Estimates, from a fitted model

Columns: ML-estimated bulk modulus B [GPa]; ML-estimated Young's modulus [GPa]
BaCoSi = 28, 48
Be2CBrO3 = 40, 63
Sb6Se = 41, 53
NbSeCl2 = 28, 44
Hf6RuBi2 = 120, 150
LiLaInC = 61, 90
TiScFe = 100, 100
Zr3P2 = 140, 190
selenium(II) chloride (SeCl2) (Pnma) = 10, 14
Y0.02Yb0.98 = 17, 24
GeSSe = 18, 30
Cr2SiO8 = 32, 59
CsFe0.94In0.06Se2 = 20, 25
Nd0.87Ho0.13 = 33, 43
CrMn2 = 140, 210
Ca2V3HO9 = 90, 120
Na2Cu2SiO5 = 69, 80
SrI2O8 = 45, 59
PbRh2Zr2O8 = 180, 200
ZnP2C4N4 = 24, 26
P2S2O9 = 24, 53
CsV(GeS3)2 = 24, 37
silicon dicarbide (SiC2) = 240, 480
Cr0.28Pt0.72Te2 = 55, 72